Approximate values from a learned model for known or invented materials (not first-principles results):

ML-HSE06 + SOC predicts that the Cd₀.₅₆₂₅Mg₀.₄₃₇₅Se₀.₆₈₇₅Te₀.₃₁₂₅–MgSTe (56.25% Te) heterointerface (substrate: In₀.₃₁₂₅Al₀.₆₈₇₅Sb(001)) has a predicted band gap of Cd₀.₅₆₂₅Mg₀.₄₃₇₅Se₀.₆₈₇₅Te₀.₃₁₂₅ of 1.80 eV.
ML-HSE06 + SOC predicts that Al0.875Ga0.125As/Zn0.125Cd0.4375Mg0.4375S on GaAs(001) has a predicted band gap of Al₀.₈₇₅Ga₀.₁₂₅As of 2.02 eV.
ML-HSE06 + SOC predicts that the SiGe (3.125% Ge)–AlP heterointerface (substrate: GaP(001)) has a predicted band gap of Si₀.₉₆₈₇₅Ge₀.₀₃₁₂₅ of 1.24 eV.
ML-HSE06 + SOC predicts that the InAsP (18.75% P)–InAlAs (25% In) heterointerface (substrate: InP₀.₆₈₇₅Sb₀.₃₁₂₅(001)) has a predicted band gap of InAs₀.₈₁₂₅P₀.₁₈₇₅ of 0.436 eV.